Machine-learning estimates, not calculations

[surrogate HSE06] corundum (aluminium oxide), pair made of Li replacing Al and Li replacing Al (Li_Al–Li_Al): binding energy (positive if they attract) (Li_Al(-1) + Li_Al(-1) → Li_Al–Li_Al(-2)) = 0.5 eV
[ML-predicted HSE06] 4H-carborundum (P6_3mc, hexagonal), pair made of Te replacing Si and P replacing Si (Te_Si–P_Si): binding energy (positive if they attract) (P_Si(+1) + Te_Si(+1) → P_Si–Te_Si(+2)) = -0.32 eV